Approximate values from a learned model for real and hypothetical materials

the CaZn2As2 (0001) [P-3m1]/InGaAs2 (100) [P-4m2] [zincblende (110)] interface was studied in ML-r²SCAN+rVV10 with HSE06 band edges, where its valence band discontinuity ΔEv (positive if higher in CaZn2As2) equals 0.23 eV.
the WS2 (0001) [P6_3/mmc]/BAs (111)A [F-43m] interface, fit 2 was studied in ML-r²SCAN+rVV10 with HSE06 band edges, where its valence band discontinuity ΔEv (positive if higher in WS2) equals -0.45 eV.